{"compound": "a-Bi0.74Nb0.26Ox", "method": "ML-r2SCAN with HSE06's shift", "remark": "a learned potential made the glass; this method failed a lab check", "predicted Tauc band gap [eV]": 3.4}
{"compound": "junction between β-Al0.25In0.25Ga1.5O3 and β-AlIn0.25Ga0.75O3, pseudomorphic on β-Al1.5Ga0.5O3(001)", "method": "an ML model of a dielectric-dependent hybrid + spin-orbit coupling", "remark": "this method failed a lab check", "valence band step from β-AlIn0.25Ga0.75O3 to β-Al0.25In0.25Ga1.5O3 [eV]": 0.2}